# Output of a DFT surrogate

[ML-r2SCAN with HSE06 band edges] mullite-type Bi₂Fe₂Al₂O₉, Fe-on-Al antisite, at the chemical potential limit most favorable to the defect (remark: further charges may be stable): formation energy (E_F = E_g/2) = 0.30 eV
[an ML model of the study of a defect (r2SCAN, against HSE06's band edges)] CuZnAl₂GeSi₂BN₈ (space group Pc, no. 7), substitutional Mn on the Al site (remark: further charges may be stable): defect formation energy at mid-gap under the most favorable growth conditions = 0.26 eV
[ML-r2SCAN with HSE06 band edges] MgCuP (space group Pnma, no. 62), interstitial H atom, at the chemical potential limit most favorable to the defect (remark: further charges may be stable): formation energy (E_F = E_g/2) = 2.03 eV
[ML-r2SCAN+rVV10 with HSE06 band edges] molybdenum sulfide selenide (space group P3̄m1, no. 164), Mo-site vacancy, at the chemical potential limit most favorable to the defect (remark: further charges may be stable): formation energy (E_F = E_g/2) = 4.01 eV
[ML-r2SCAN with HSE06 band edges] La2Zr2O7 (space group Fd-3m), F on O's site, in the growth that favours it most (remark: further charges may be stable): formation energy (E_F = E_g/2) = -1.31 eV
[ML-r2SCAN with HSE06 band edges] potassium magnesium fluoride (space group Pm3̄m, no. 221), substitutional Tb on the Mg site, at the chemical potential limit most favorable to the defect (remark: further charges may be stable): formation energy (E_F = E_g/2) = -1.05 eV
[ML-r2SCAN+rVV10 with HSE06 band edges] BHgO₂ (space group P2₁/m, no. 11), substitutional H on the O site, at the chemical potential limit most favorable to the defect (remark: further charges may be stable): formation energy (E_F = E_g/2) = 2.17 eV
[ML-r2SCAN+rVV10 with HSE06 band edges] RbNaO (space group P4/nmm, no. 129), interstitial H atom, at the chemical potential limit most favorable to the defect (remark: further charges may be stable): formation energy (E_F = E_g/2) = 0.93 eV
[an ML model of the study of a defect (r2SCAN+rVV10, against HSE06's band edges)] trigonal hafnium molybdate (space group P3̄1c, no. 163), substitutional As on the Mo site (remark: further charges may be stable): defect formation energy at mid-gap under the most favorable growth conditions = 1.63 eV
[ML-r2SCAN with HSE06 band edges] YAgSe₂ (space group P2₁2₁2₁, no. 19), substitutional Zn on the Y site, at the chemical potential limit most favorable to the defect (remark: further charges may be stable): formation energy (E_F = E_g/2) = 0.32 eV
[ML-r2SCAN with HSE06 band edges] SrAu2F8 (space group P21/c), S on F's site, in the growth that favours it most (remark: further charges may be stable): formation energy (E_F = E_g/2) = 5.64 eV
[ML-r2SCAN with HSE06 band edges] Sr₂O(SO₄) (space group C2/m, no. 12), S self-interstitial, at the chemical potential limit most favorable to the defect (remark: further charges may be stable): formation energy (E_F = E_g/2) = 4.62 eV
[an ML model of the study of a defect (r2SCAN, against HSE06's band edges)] B8SbAs5P2 (space group Pm), interstitial H (remark: further charges may be stable): defect formation energy at mid-gap under the most favorable growth conditions = 2.59 eV
[ML-r2SCAN with HSE06 band edges] Ca3AlCl9 (space group Pnma), interstitial Al, in the growth that favours it most (remark: further charges may be stable): formation energy (E_F = E_g/2) = 1.85 eV
[ML-r2SCAN+rVV10 with HSE06 band edges] RbAlZn₈Te₈S₂ (space group P4̄3m, no. 215), Zn-site vacancy, at the chemical potential limit most favorable to the defect (remark: further charges may be stable): formation energy (E_F = E_g/2) = 0.36 eV
[ML-r2SCAN with HSE06 band edges] cordierite (Mg₂Al₄Si₅O₁₈), substitutional Li on the Mg site, at the chemical potential limit most favorable to the defect (remark: further charges may be stable): formation energy (E_F = E_g/2) = 0.39 eV
[ML-r2SCAN+rVV10 with HSE06 band edges] CuP₂Se (space group Pbca, no. 61), substitutional Zn on the Se site, at the chemical potential limit most favorable to the defect (remark: further charges may be stable): formation energy (E_F = E_g/2) = 2.20 eV
[an ML model of the study of a defect (r2SCAN+rVV10, against HSE06's band edges)] titanium disulfide (space group R3̄m, no. 166), interstitial Na atom (remark: further charges may be stable): defect formation energy at mid-gap under the most favorable growth conditions = 0.37 eV
[ML-r2SCAN+rVV10 with HSE06 band edges] CsK3Ag2As2 (space group Pm), As on Cs's site, in the growth that favours it most (remark: further charges may be stable): formation energy (E_F = E_g/2) = 1.57 eV
[ML-r2SCAN with HSE06 band edges] lanthanum tetraphosphate (space group P2, no. 3), O self-interstitial, at the chemical potential limit most favorable to the defect (remark: further charges may be stable): formation energy (E_F = E_g/2) = 1.41 eV
[ML-r2SCAN with HSE06 band edges] barium zincate (space group P3₁21, no. 152), substitutional Br on the O site, at the chemical potential limit most favorable to the defect (remark: further charges may be stable): formation energy (E_F = E_g/2) = 1.26 eV
[ML-r2SCAN with HSE06 band edges] ordered Ga₀.₅Al₀.₅N (space group P3m1, no. 156), substitutional P on the N site, at the chemical potential limit most favorable to the defect (remark: further charges may be stable): formation energy (E_F = E_g/2) = 2.72 eV
[ML-r2SCAN with HSE06 band edges] BeIn₂SiS₄ (space group P1̄, no. 2), Si self-interstitial, at the chemical potential limit most favorable to the defect (remark: further charges may be stable): formation energy (E_F = E_g/2) = 2.41 eV
[ML-r2SCAN with HSE06 band edges] Mg2Si2AsP3 (space group C2), Pm on Mg's site, in the growth that favours it most (remark: further charges may be stable): formation energy (E_F = E_g/2) = 1.76 eV
[ML-r2SCAN with HSE06 band edges] chromium phosphate (space group Pnma, no. 62), substitutional F on the O site, at the chemical potential limit most favorable to the defect (remark: further charges may be stable): formation energy (E_F = E_g/2) = 0.73 eV
[ML-r2SCAN with HSE06 band edges] Pb₂TaO₂(SeO₃)₂Br (space group P2₁, no. 4), O-on-Br antisite, at the chemical potential limit most favorable to the defect (remark: further charges may be stable): formation energy (E_F = E_g/2) = 1.24 eV
[ML-r2SCAN with HSE06 band edges] RbGd(SO₄)₂ (space group P2/c, no. 13), Rb self-interstitial, at the chemical potential limit most favorable to the defect (remark: further charges may be stable): formation energy (E_F = E_g/2) = 2.32 eV
[an ML model of the study of a defect (r2SCAN, against HSE06's band edges)] NiSiN₂ (space group P4₁2₁2, no. 92), substitutional Pd on the Si site (remark: further charges may be stable): defect formation energy at mid-gap under the most favorable growth conditions = 5.07 eV
[ML-r2SCAN with HSE06 band edges] ordered Mg₀.₈Cd₀.₂S (space group I4̄m2, no. 119), substitutional F on the S site, at the chemical potential limit most favorable to the defect (remark: further charges may be stable): formation energy (E_F = E_g/2) = 1.07 eV
[ML-r2SCAN with HSE06 band edges] AuGeSbS (space group R3m, no. 160), Sb-on-S antisite, at the chemical potential limit most favorable to the defect (remark: further charges may be stable): formation energy (E_F = E_g/2) = 0.62 eV
[ML-r2SCAN+rVV10 with HSE06 band edges] BiSiTe₃ (space group R3̄, no. 148), substitutional N on the Te site, at the chemical potential limit most favorable to the defect (remark: further charges may be stable): formation energy (E_F = E_g/2) = 3.18 eV
[ML-r2SCAN with HSE06 band edges] ScZn2InO4 (space group P3m1), interstitial O, in the growth that favours it most (remark: further charges may be stable): formation energy (E_F = E_g/2) = 1.08 eV